{"formula": "Cs2SnTe4", "sg": "C2/m, monoclinic", "xc": "ML-r2SCAN+rVV10", "remark": "without LO-TO splitting", "maximum zone-center phonon frequency (no LO-TO splitting) [cm⁻¹]": 206}
{"formula": "In2MoO6", "sg": "P4_2/mnm, tetragonal", "xc": "ML-r2SCAN+U+rVV10", "remark": "without LO-TO splitting", "maximum zone-center phonon frequency (no LO-TO splitting) [cm⁻¹]": 818}
{"formula": "RuGe2O6", "sg": "P-31m, trigonal", "xc": "ML-PBEsol+U", "remark": "without LO-TO splitting", "maximum zone-center phonon frequency (no LO-TO splitting) [cm⁻¹]": 739}
{"formula": "BaBiCuTe3", "sg": "P21/m", "xc": "ML-r2SCAN+rVV10", "remark": "without LO-TO splitting", "maximum zone-center phonon frequency (no LO-TO splitting) [cm⁻¹]": 145}
{"formula": "Ti3Ga3Sn2SbO14", "sg": "P321", "xc": "ML-DFT (r2SCAN)", "remark": "without LO-TO splitting", "maximum zone-center phonon frequency (no LO-TO splitting) [cm⁻¹]": 811}
{"formula": "Ho8Lu3B21O48", "sg": "P1, triclinic", "xc": "ML-DFT (r2SCAN)", "remark": "without LO-TO splitting", "maximum zone-center phonon frequency (no LO-TO splitting) [cm⁻¹]": 1436}
{"formula": "CH4O2N2", "sg": "P2_12_12_1, orthorhombic", "xc": "ML-r2SCAN+rVV10", "remark": "without LO-TO splitting", "maximum zone-center phonon frequency (no LO-TO splitting) [cm⁻¹]": 3530}
{"formula": "Li4Ni3Mn(PO4)4", "sg": "Pm, monoclinic", "xc": "ML-r2SCAN+U", "remark": "without LO-TO splitting", "maximum zone-center phonon frequency (no LO-TO splitting) [cm⁻¹]": 1137}
{"formula": "TaVO5", "sg": "Cc", "xc": "ML-r2SCANh", "remark": "without LO-TO splitting", "maximum zone-center phonon frequency (no LO-TO splitting) [cm⁻¹]": 1053}
{"formula": "Ti32CuPb18N4", "sg": "P-31m, trigonal", "xc": "ML-DFT (r2SCAN)", "remark": "without LO-TO splitting", "maximum zone-center phonon frequency (no LO-TO splitting) [cm⁻¹]": 478}
{"formula": "ScSbO4", "sg": "I4_1/a, tetragonal", "xc": "ML-r2SCAN+rVV10", "remark": "without LO-TO splitting", "maximum zone-center phonon frequency (no LO-TO splitting) [cm⁻¹]": 745}
{"formula": "SrMgTeSe", "sg": "R3m, rhombohedral", "xc": "ML-r2SCAN+rVV10", "remark": "without LO-TO splitting", "maximum zone-center phonon frequency (no LO-TO splitting) [cm⁻¹]": 233}
{"formula": "Mn9Al2Ge3P8", "sg": "Amm2", "xc": "ML-DFT (r2SCAN)", "remark": "without LO-TO splitting", "maximum zone-center phonon frequency (no LO-TO splitting) [cm⁻¹]": 424}
{"formula": "Cu9Ag", "sg": "C2/m, monoclinic", "xc": "ML-DFT (r2SCAN)", "remark": "without LO-TO splitting", "maximum zone-center phonon frequency (no LO-TO splitting) [cm⁻¹]": 252}
{"formula": "BaS2O7", "sg": "P-1", "xc": "ML-DFT (r2SCAN)", "remark": "without LO-TO splitting", "maximum zone-center phonon frequency (no LO-TO splitting) [cm⁻¹]": 1336}
{"formula": "BiMoYO6", "sg": "P4_2nm, tetragonal", "xc": "ML-r2SCAN+U", "remark": "without LO-TO splitting", "maximum zone-center phonon frequency (no LO-TO splitting) [cm⁻¹]": 797}